Compound & Space group & Method & Electron effective mass [mₑ] \\
\hline
KCr2N2Br & C2/m & ML-r2SCAN+rVV10 & 1.43 \\
rhombohedral TiAg$_{3}$Y$_{3}$Se$_{8}$ & R-3m, #166 & ML-r2SCAN+rVV10 & 2.19 \\
CaNi(SO4)2 & Cmc21 & ML-r2SCAN+U & 28 \\
RbH5I2O6F4 & P21/c & ML-r2SCAN meta-GGA & 2.25 \\
rhombohedral Cr$_{2}$BaTl$_{2}$O$_{8}$ & R-3m, #166 & ML-r2SCAN meta-GGA & 3.4 \\
triclinic Zn$_{4}$Nb$_{2}$AsPO$_{12}$ & P-1, #2 & ML-r2SCAN meta-GGA & 2.8 \\
tetragonal Fe$_{3}$Zn$_{4}$V$_{2}$O$_{12}$ & P4$_{1}$22, #91 & ML-r2SCAN+U & 8.9 \\
monoclinic ordered BaSe$_{0.5}$S$_{0.5}$ & Cm, #8 & ML-r2SCAN+rVV10 & 0.47 \\